# Machine-learning estimates for materials that may not exist (not simulated directly)

Calculations on the interface of KNbxSb1−xO3 (x = 0.5) with bismuth scandate on LaGa0.25Sc0.75O3(001) with an ML model of a dielectric-dependent hybrid + spin-orbit coupling (remark: this method failed a lab check) yield a conduction band step from KNb0.5Sb0.5O3 to BiScO3 of 0.20 eV.
With ML-r2SCAN, we obtain for the La impurity in Ru at T = 500 K a Gibbs free energy of grain boundary segregation of -1.62 eV.
With ML-HSE06 with spin-orbit coupling where it matters, over all directions, we obtain for Ga6Al4Se15S10 in Cc (carriers: electrons) an electron effective mass m* of 1.60 m_0.
With ML-HSE06, we obtain for RhCuF5 in C2/c a clamped-ion dielectric permittivity ε(∞) of 2.83.
With ML-r2SCAN+rVV10, we obtain for a dilute Zr solute in Sn in R-3m a ΔH_sol (elemental solute reference) of 1.07 eV.
Calculations on a-SiYOxNy (Si:Y = 88:12, O:N = 7:93) with ML-r2SCAN (remark: a learned potential made the glass) yield a zero-frequency dielectric constant of 10.1.
With ML-r2SCAN, we obtain for a (001) slab of SnLa6Sb in P4/mmm a work function φ of 2.79 eV.
With ML-r2SCAN, we obtain for a (001) slab of TlCa6Te2 in P4/mmm a work function φ of 2.95 eV.
Calculations on Cu2Pd7 in P-31m with ML-r2SCAN yield a B_0 of 180 GPa.
With ML-r2SCAN, we obtain for a crystalline TaZrN2/a-Al2O3 stack, interfacial oxygen 7 nm⁻² (remark: a learned potential made the glass; this method failed a lab check) an effective work function of the metal on the dielectric of 4.85 eV.
With ML-r2SCAN+rVV10, we obtain for cesium dichloroiodide (0001) on top of tantalum hemicarbide (10-10) (remark: this method failed a lab check) an interfacial work of separation of 2.68 J m⁻².
Calculations on the (10-14) surface of Er2In2GePd in R-3 with ML-RPBE yield an E_ads(O) from RPBE of -1.88 eV.
With ML-r2SCAN, we obtain for a (112) slab of K3IO5 in P4/nmm a surface energy γ of 0.39 J m⁻².
Calculations on an In atom occupying a Mg lattice site (In_Mg) in antifluorite Mg2Si (in the growth that favours it most) with ML-r2SCAN with HSE06 band edges (remark: further charges may be stable) yield a formation energy for E_F in the middle of the band gap of 0.46 eV.
With ML-r2SCAN+rVV10 with HSE06 band edges, we obtain for AgMg(110) deposited on rutile-type titanium dioxide (101) an n-SBH of 0.37 eV.
With ML-r2SCAN, we obtain for PdCrZr2Sb2 in R3m a shear modulus of 56 GPa.